Neural-network predictions for known or invented materials (not calculations)

| Formula | Space group | Method | Formation energy [eV/atom] |
|---|---|---|---|
| BiAlCl6 | R3 | ML-r²SCAN+rVV10 | -1.50 |
| TaCrNi6N4 | F-43m | ML-r²SCAN | -0.22 |